Approximate values from a learned model for real and hypothetical materials (not first-principles results):

amorphous Hf63Ba23Mg14 oxide; ML-r²SCAN+rVV10 (remark: a learned potential made the glass); dens.: 7.6 g/cm³
amorphous 72Ta2O5–28La2O3 (mol%); ML-r²SCAN+rVV10 (remark: a learned potential made the glass); dens.: 7.4 g/cm³
a-Ti0.7B0.21Ca0.09O0.508N0.865; ML-r²SCAN+rVV10 (remark: a learned potential made the glass); dens.: 3.7 g/cm³
amorphous Ti40Nb38La22 oxide; ML-r²SCAN+rVV10 (remark: a learned potential made the glass); dens.: 4.8 g/cm³